Estimates, from a fitted model

# ML-estimated enthalpy of formation [eV atom⁻¹]; ML-estimated melting point [K]
Ge₂VNi (No. 221), -0.30 1278
Y-Ni compound Y₆Ni, -0.18 1204
Li₃CN₂, -0.69 1029
potassium iridium sulfide KIr₃S₅, -0.61 1540
Li₅Pb₂IO₉, -1.50 1080
barium lithium nitride Ba₃Li₆N₄, -0.53 1070
Eu4Tl, -0.35 1107
In-Zr compound In₃Zr₅, -0.42 1835
P-3m1 Na2PtF6, -2.28 838
lithium cobalt nitride LiCoN, -0.35 1260
calcium lead oxide CaPbO₃, -1.99 1709
Cs-Er compound Cs₂Er₇, 0.02 1145
AsF2, -1.85 398
gadolinium potassium sodium chloride GdK₂NaCl₆, -2.41 951
Al3Au, -0.31 1076
Cu₁.₉₉Te₀.₆Mo₀.₄, -0.05 1199
GeSb2Se4, -0.29 867
NdFe2Si2, -0.58 1770
Li-Rh compound Li₁₇Rh₄, -0.10 669
DyI3O9, -1.04 908
calcium hydride Ca₂H₃ (No. 12), -0.57 1132
Mg-Ga compound Mg₅Ga₆, -0.16 697
zirconium titanium oxide ZrTi₂O₆, -3.43 2164
Na2GaO4F, -1.75 1002
yttrium silver oxide YAgO₂, -2.53 2044
Cl₂Cs₈O₄Sr, -1.73 867
B2GeO5, -2.42 1175
Rb2TiF6, -3.44 849
FeS₃O₁₀, -1.45 701
cobalt bromide CoBr₃, -0.59 503
CuNa₆SO₇, -1.83 1057
strontium aluminum sulfide Sr₃Al₄S₉, -1.84 1466